Estimates, from a fitted model

Each compound, then its ML-estimated band gap [eV]
Dion–Jacobson layered perovskite CsBa$_{2}$Ta$_{3}$O$_{10}$: 3.6
As1 K1 Ni1 O3: 2.8
Li0.5Ge0.2Si0.8Pb1.75S4: 2.2
K2STa2O7: 3.6
Cl1 Dy3 Pb1 S6: 2.0
Co$_{0.09}$Ca$_{0.91}$O (Fm-3m): 4.1
Cs$_{2}$AgBi$_{0.7}$Sb$_{0.3}$Br$_{6}$: 2.1
Mg$_{1.8}$Fe$_{4.2}$MnO$_{8}$: 1.5
Ce$_{3}$FeAl$_{0.5}$Te$_{7}$Ga$_{0.5}$: 0.68
Ag2 Co2 Na4 O14 W3: 2.5
SrCu$_{2}$B$_{1.8}$Rh$_{0.2}$O$_{6}$: 2.1
Ag2 Se2 Sr1: 1.6
Na6 S4 Zn1: 3.4
LaYS3: 2.3
Mg4As2Cl3: 2.5
Cd1 Ge1 Li2 Se4: 2.2
Fe1 Li1 P2 S7: 1.8
Li3FeO4: 1.3
B1 Ce1 Cu2 S4: 2.2
Al1 Ca1 Ge1 H1: 0.75
Be2 Nd1 O6 V1: 3.2
Na$_{2}$SeO$_{2.2}$S$_{0.8}$ (P-3): 3.6
Cr0.95Fe0.05VO4: 2.5
K$_{1.8}$Cs$_{0.2}$CoCl$_{4}$: 3.7